Machine-learning estimates, not calculations

Re(0001)/rock salt-structured NbC(110) interface; estimated r2SCAN+rVV10 (remark: this method has passed no lab check, and failed one on pairs that react); work of separation 5.27 J/m²
Ba$_{3}$Nb$_{2}$O$_{8}$(0001)/RbAlF$_{4}$(100) stack; estimated r2SCAN+rVV10; work of separation 0.51 J/m²
ScVO$_{4}$(100)/Na$_{2}$PtO$_{2}$(001) stack; estimated r2SCAN+rVV10; work of separation 0.71 J/m²
Fm-3m ThSe(100) on I4/mcm Zr2Si(101); estimated r2SCAN+rVV10; work of separation 2.13 J/m²
Na(100)/HfGe$_{2}$(001) stack; estimated r2SCAN+rVV10; work of separation 0.95 J/m²
P4/mmm NbRu(111) on I4/mmm Gd2BiO2(101); estimated r2SCAN+rVV10; work of separation 2.72 J/m²
RuO$_{2}$(110)/TcP$_{3}$(100) stack; estimated r2SCAN+rVV10 (remark: this method failed a lab check: work of separation); work of separation 1.91 J/m²
BiTi$_{8}$O$_{7}$(010)/Co$_{2}$MnGe(110) stack; estimated r2SCAN+rVV10; work of separation 2.5 J/m²
TiO(201)/SrF$_{2}$(110) stack; estimated r2SCAN+rVV10 (remark: this method failed a lab check: work of separation); work of separation 1.14 J/m²
GaSe(0001) [P6$_{3}$/mmc]/LaRhO$_{3}$(110) stack; estimated r2SCAN+rVV10; work of separation 0.47 J/m²
monoclinic Al$_{2}$O$_{3}$(100)/Ta$_{2}$O$_{5}$(100) stack; estimated r2SCAN+rVV10; work of separation 1.2 J/m²
PtSb(10$\bar{1}$1)/hexagonal BN(0001) stack; estimated r2SCAN+rVV10 (remark: this method failed a lab check: work of separation); work of separation 0.39 J/m²
P63/mmc Os(0001) on I4/mcm CoSn2(100); estimated r2SCAN+rVV10; work of separation 2.71 J/m²
Im-3m Na(111) on P63/mmc ZrNi3(10-10); estimated r2SCAN+rVV10; work of separation 1.53 J/m²
PtSi(100)/La$_{10}$Si$_{8}$O$_{3}$(10$\bar{1}$0) stack; estimated r2SCAN+rVV10; work of separation 2.62 J/m²
Cmcm Zr3AlN(021) on I-42d AgAlS2(101); estimated r2SCAN+rVV10 (remark: this method failed a lab check: work of separation); work of separation 2.48 J/m²
In(101)/YCo$_{5}$(0001) stack; estimated r2SCAN+rVV10; work of separation 2.73 J/m²
Sm$_{2}$O$_{2}$S(0001)/HfSiO$_{4}$(101) stack; estimated r2SCAN+rVV10; work of separation 1.73 J/m²
Pm-3m NdHg(111) on P-3m1 BaMg2Sb2(0001); estimated r2SCAN+rVV10 (remark: this method failed a lab check: work of separation); work of separation 1.24 J/m²
Ir(111)/AgScSe$_{2}$(10$\bar{1}$2) stack; estimated r2SCAN+rVV10 (remark: this method failed a lab check: work of separation); work of separation 1.87 J/m²
YCo$_{5}$(11$\bar{2}$1)/TiRe(100) stack; estimated r2SCAN+rVV10; work of separation 4.7 J/m²
Nb$_{4}$O$_{5}$(201)/AgScSe$_{2}$(0001) stack; estimated r2SCAN+rVV10 (remark: this method failed a lab check: work of separation); work of separation 1.23 J/m²
Th$_{3}$N$_{4}$(0001)/HfSe$_{2}$(0001) stack; estimated r2SCAN+rVV10; work of separation 0.59 J/m²
P63/mcm Zr5Si3(10-10) on Fm-3m LiBr(110); estimated r2SCAN+rVV10 (remark: this method failed a lab check: work of separation); work of separation 0.87 J/m²